# Surrogate-model predictions for possibly hypothetical materials

- Li2ZnOF2 (Cmc21): ML-HSE06 estimated smallest valence-to-conduction band separation at the same k-point 5.06 eV